Surrogate-model predictions

Q: What does surrogate r2SCAN+rVV10 give for Pm-3m NbIr3(100) on P63/mmc Zn(10-10)?
A: The ideal work of separation is 4.22 J/m2.

Task: estimate the surrogate r2SCAN+rVV10 result for Pm-3m Cu3Au(111) on P-3m1 Sm2O2S(0001) (remark: this method failed a lab check: work of separation).
Answer: ideal work of separation 0.91 J/m2

Task: estimate the surrogate r2SCAN+rVV10 result for a R3̄m NaErS₂ (0001)/P6₃/mmc Al₅C₃N (0001) junction.
Answer: ideal work of separation 0.33 J/m2

Q: What does surrogate r2SCAN+rVV10 give for P6222 TaGe2(10-10) on Pnnm CaCl2(100) (remark: this method failed a lab check: work of separation)?
A: The ideal work of separation is 0.78 J/m2.

Task: estimate the surrogate r2SCAN+rVV10 result for a C2/m Nb₂Se (100)/Fm3̄m zirconium nitride (100) junction.
Answer: ideal work of separation 2 J/m2

Q: What does surrogate r2SCAN+rVV10 give for a P4/mmm iron platinum (101)/I4/mmm VNi₃ (101) junction?
A: The ideal work of separation is 4.76 J/m2.

Task: estimate the surrogate r2SCAN+rVV10 result for a P4₂/mnm dititanium nitride (111)/Fm3̄m Co₂MnSi (110) junction.
Answer: ideal work of separation 3.93 J/m2

Q: What does surrogate r2SCAN+rVV10 give for a P4₂/mnm magnesium fluoride (100)/Pm3̄m Ca₃SnO (100) junction?
A: The ideal work of separation is 0.72 J/m2.

Task: estimate the surrogate r2SCAN+rVV10 result for a sodium (110) coating on scheelite-type calcium tungstate (001) (remark: this method failed a lab check: a work of adhesion's change between two substrates).
Answer: ideal work of separation 0.53 J/m2

Task: estimate the surrogate r2SCAN+rVV10 result for a Fm3̄m cobalt disilicide (111)/Pm3̄m Ba₃SnO (111) junction.
Answer: ideal work of separation 2.09 J/m2

Q: What does surrogate r2SCAN+rVV10 give for a P6₃/mmc beryllium (0001)/Pnnm ruthenium diarsenide (010) junction (remark: this method failed a lab check: work of separation)?
A: The ideal work of separation is 2.16 J/m2.

Q: What does surrogate r2SCAN+rVV10 give for a Fm3̄m iridium (111)/Pnma PbBi₂S₄ (001) junction (remark: this method failed a lab check: work of separation)?
A: The ideal work of separation is 2.03 J/m2.